Surrogate-model predictions

[surrogate r2SCAN+rVV10] RbH(110)/ZnRh2O4(100): work of separation per unit area = 2.29 J/m^2
[surrogate r2SCAN+rVV10] MnIr(112)/CoSn(20-21): work of separation per unit area = 3.39 J/m^2
[surrogate r2SCAN+rVV10] Ni(111) on ScB2(10−11) (aluminium diboride structure) (remark: this method has passed no lab check, and failed one on pairs that react): interface separation energy = 4.14 J/m^2
[surrogate r2SCAN+rVV10] Ba2CaWO6(101)/B6P(0001): work of separation per unit area = 2.4 J/m^2
[surrogate r2SCAN+rVV10] I4/mmm WSi2(110) on Pm-3m VRh3(100): work of separation per unit area = 5.23 J/m^2
[surrogate r2SCAN+rVV10] P-3m1 BaMg2P2(0001) on P-3m1 Er2O2Se(01-11): work of separation per unit area = 0.89 J/m^2
[surrogate r2SCAN+rVV10] InS(101)/MgB7(001): work of separation per unit area = 2.08 J/m^2
[surrogate r2SCAN+rVV10] ZrH2(101)/MoSi2(110): work of separation per unit area = 2.89 J/m^2